Output of a DFT surrogate for possibly hypothetical materials (not first-principles results)

Within ML-r2SCAN+rVV10, hexagonal V$_2$GaC(0001) deposited on orthorhombic AlGaN$_2$(110) [wurtzite (10-10)], lattice match 3 (remark: this method failed a lab check) is found to have an ideal work of separation (W$_{sep}$) of 3.4 J/m².

Pmc21 AlGaN2(010) [wurtzite (10-10)] on Fm-3m KCl(100), fit 2 was studied in ML-r2SCAN+rVV10 (remark: this method failed a lab check), where its ideal work of separation (W$_{sep}$) equals 0.5 J/m².

cubic PtAl(100) deposited on orthorhombic PdSe$_2$(001) was studied in ML-r2SCAN+rVV10 (remark: this method failed a lab check), where its ideal work of separation (W$_{sep}$) equals 1.1 J/m².

SiO$_2$(110) (I-42d) deposited on monoclinic Y$_2$SiO$_5$(10-1) was studied in ML-r2SCAN+rVV10 (remark: this method failed a lab check), where its ideal work of separation (W$_{sep}$) equals 2.3 J/m².